Estimates, from a fitted model

For each compound: ML-estimated bulk modulus B [gigapascals]; ML-estimated thermal conductivity κ [W m⁻¹ K⁻¹]; ML-estimated Vickers hardness [GPa]; ML-estimated highest zone-center phonon frequency [cm-1]
CTe: 25.9 8.8 2.99 774
K2SeBr5.3I0.7: 16.2 0.495 0.75 233
OsO: 309 52 10.4 478
Ta14V3Fe24Mo4: 244 8.3 13.2 368
Sr2GeO4: 88 2.61 5.1 793
ZnWSe4 (P2/c, #13): 37.4 1.87 1.97 299
GdPd2Sn: 108 10.0 3.23 175
Mg0.9Ni0.1S: 72 2.99 3.13 354
Mg0.08Fe2.92O4: 186 6.7 7.8 641
Ba2LaTaO6: 130 1.76 5.9 779
BaZn2F6: 67 2.01 2.30 502
LiCo: 62 44.4 1.18 430
Y3Fe2: 57 1.89 2.72 213
KMnBiO3: 46.9 1.49 2.74 613
Rb2Ce(PO4)2: 47.3 2.45 4.96 1103
Cl2Mn4O7TeTi (P21/m, #11): 73 1.48 3.65 738
Rb2Se11Ta4: 26.7 1.25 1.68 267
LaSiRh3: 143 20.1 4.73 342
HfCo3: 179 31.1 4.57 243
Li0.96Tl0.04Mn2O4: 125 3.98 7.0 646
Fe0.99Ni0.01: 159 79 2.32 300
NbAl: 152 32.3 8.3 377
Cs3P: 13.6 0.492 0.64 168
Zn9CoAs6P: 75 1.82 4.30 312
Cu2Cr3C: 178 3.67 8.4 622
Fe3IRh4 (R-3m, #166): 150 22.1 3.28 245
Ta3Te2Au: 64 3.91 2.87 209
Mn3B2(SiO4)3: 143 3.20 9.6 1245
K2Ce(PS4)2: 21.6 1.04 1.69 598
CsO3: 15.9 0.85 1.10 1188
Ca0.01Dy0.99: 40.3 8.7 0.438 125
CaZr3FeGe2O12: 165 2.52 9.7 828